Estimates for ideal, clean interfaces

ML-predicted r2SCAN+rVV10 run on R-3m PtCoO2(0001) on R-3m LiPb(11-20) finished: work of separation per unit area = 3.68 J/m2
ML-predicted r2SCAN+rVV10 run on cubic Laves phase NdMg₂ (100) on tetragonal TiAlN₂ (110) [rock salt (100)] finished: work of separation per unit area = 1.6 J/m2
ML-predicted r2SCAN+rVV10 run on orthorhombic Pd₇Se₄ (110) on monoclinic GdNbO₄ (110) (remark: this method failed a lab check: work of separation) finished: work of separation per unit area = 1.06 J/m2
ML-predicted r2SCAN+rVV10 run on tetragonal NbRu (101) on hexagonal NbN (10-12) finished: work of separation per unit area = 4.14 J/m2
ML-predicted r2SCAN+rVV10 run on cubic YPt₃ (100) on orthorhombic NbB (010) finished: work of separation per unit area = 5.32 J/m2
ML-predicted r2SCAN+rVV10 run on AlB2-type YbSi₂ (11-21) on hexagonal MoN (10-11) finished: work of separation per unit area = 2.45 J/m2
ML-predicted r2SCAN+rVV10 run on trigonal Sb₂Te (0001) on hexagonal Y₅Ge₃ (0001) finished: work of separation per unit area = 2.28 J/m2
ML-predicted r2SCAN+rVV10 run on trigonal TiSe₂ (0001) on orthorhombic Fe₃C (010) finished: work of separation per unit area = 1.81 J/m2